| Crystal | Symmetry | System | Theory | Remark | Result |
|---|---|---|---|---|---|
| Ga2TeSe2 | I41md | interchange of one Ga atom and one Te atom, charge: 0 | ML-r2SCAN+rVV10 | - | formation energy of a pair of neighbouring anti-site defects 4.2 eV |
| RbY2InSe4 | P2/m | - | ML-r2SCAN+rVV10 | - | electron effective mass 0.7 m₀ |
| Si0.62Na0.23P0.15Ox glass | - | - | ML-r2SCAN+rVV10 | a learned potential made the glass | density (d) 2.3 g cm⁻³ |
| bilayer AlOF | - | - | ML-r2SCAN+rVV10 | this method failed a lab check | energy per unit area required to separate the layers 0.43 J/m² |